Estimates, from a fitted model

ML-estimated formation enthalpy per atom [eV/at.]
Li<sub>4</sub>Se<sub>5</sub>W | -0.9
CsMoO<sub>3</sub> | -2.1
GdNO<sub>4</sub> | -1.8
CeSi<sub>5</sub> | -0.30
Cl<sub>3</sub>Hf<sub>3</sub>I<sub>9</sub>Ti | -1.2
ZrN<sub>0.504</sub>C<sub>0.056</sub> | -1.4
Cl<sub>6</sub>NaRb<sub>2</sub>Y | -2.5
ErP<sub>2</sub> | -1.2
Ir0.87Mn0.13O2 | -1.0
B<sub>5</sub>Lu<sub>2</sub> | -0.72
Ag<sub>2</sub>CoGeSe<sub>4</sub> | -0.27
K<sub>2</sub>P | -0.48
H<sub>6</sub>Rb<sub>2</sub>Ti | -0.33
N<sub>2</sub>Zr<sub>3</sub> | -1.6
F<sub>6</sub>Li<sub>3</sub>Sc | -3.6
TaCo2Sn | -0.24
Cl<sub>4</sub>GdK | -2.5
Cs<sub>2</sub>Se (cesium selenide) | -1.3
GdCo<sub>0.94</sub>Cd<sub>0.06</sub>O<sub>2.968</sub> | -2.6
CeMn2 | -0.13
Na<sub>2</sub>Se<sub>5</sub> | -0.54
Ga<sub>3</sub>Se | -0.33
K<sub>2</sub>Se<sub>5</sub> (potassium pentaselenide) | -0.63
Nd<sub>2</sub>Ge<sub>2</sub>O<sub>7</sub> (neodymium pyrogermanate) | -2.9
CdZr | -0.18
Au<sub>4</sub>O<sub>3</sub> | -0.05
In1.84Sn0.16O3 | -1.9
B<sub>4</sub>F<sub>25</sub>Mn<sub>2</sub>Y<sub>3</sub> | -3.5
Al<sub>4</sub>Ni<sub>4</sub>Si<sub>7</sub> | -0.34
YbSc2 | -0.06
PrMn<sub>0.78</sub>Co<sub>0.22</sub>Pd<sub>2.968</sub> | -0.65
CoGd<sub>2</sub>O<sub>6</sub>Sm | -3.2